Estimates, from a fitted model

Columns: ML-estimated total thermal conductivity [W/m·K]; ML-estimated formation enthalpy [eV/atom]; ML-estimated volume per atom [Å^3]; ML-estimated Hill shear modulus [GPa]
Li0.52AlSe2Ag0.48 (space group Pna2_1) is 1.02, -1.02, 23.5, 18.7
Sn2SeO (space group R3m) is 1.40, -0.87, 22.7, 17.7
Sn5S7 is 1.21, -0.52, 23.6, 18.1
Ge0.81Sn0.19 is 7.6, 0.02, 24.5, 40.8
RhN is 51, 0.08, 10.16, 105
Ge3Pb5S8 is 0.59, -0.46, 24.5, 19.3
SnRb2F6 is 2.34, -2.97, 16.94, 12.5
CuTbSe2BrO6 is 1.99, -1.59, 16.35, 21.7